{"formula": "Co(0001)/ML PdSe2 contact", "xc": "ML-r²SCAN+rVV10", "energy per unit area to separate the interface into unrelaxed slabs [J/m2]": 3.0}
{"formula": "monolayer MoTe2 on Pt(111)", "xc": "ML-r²SCAN+rVV10", "energy per unit area to separate the interface into unrelaxed slabs [J/m2]": 1.4}
{"formula": "monolayer WSSe (S side down) on Ti2CCl2", "xc": "ML-r²SCAN+rVV10", "energy per unit area to separate the interface into unrelaxed slabs [J/m2]": 0.3}
{"formula": "Au(110)/ML BiOCl contact", "xc": "ML-r²SCAN+rVV10", "energy per unit area to separate the interface into unrelaxed slabs [J/m2]": 0.4}
{"formula": "Mo(100)/ML WS2 contact", "xc": "ML-r²SCAN+rVV10", "energy per unit area to separate the interface into unrelaxed slabs [J/m2]": 1.9}
{"formula": "Ru(10-11)/ML PtS2 contact", "xc": "ML-r²SCAN+rVV10", "energy per unit area to separate the interface into unrelaxed slabs [J/m2]": 2.5}
{"formula": "NbS2/ML GeS contact", "xc": "ML-r²SCAN+rVV10", "energy per unit area to separate the interface into unrelaxed slabs [J/m2]": 0.4}
{"formula": "Cd(10-10)/ML InSe contact", "xc": "ML-r²SCAN+rVV10", "energy per unit area to separate the interface into unrelaxed slabs [J/m2]": 0.3}